Surrogate-model predictions

| crystal | symmetry | case | method | remark | result |
|---|---|---|---|---|---|
| monoclinic HfO2 | P21/c | C on O's site next to Li on Hf's site | ML-estimated HSE06 hybrid DFT | shallow levels aren't counted | triple acceptor level (2-/3-) above Ev 4.16 eV |
| θ-Al2O3 | - | complex formed by C on the Al site and Sb on the Al site | ML-estimated HSE06 hybrid DFT | shallow levels aren't counted | donor level (+/0) above Ev 4.52 eV |
| GaN | - | complex formed by Li on the Ga site and a Ga monovacancy | estimated HSE06 hybrid DFT | shallow levels aren't counted | acceptor ionization energy (0/-) 1.27 eV |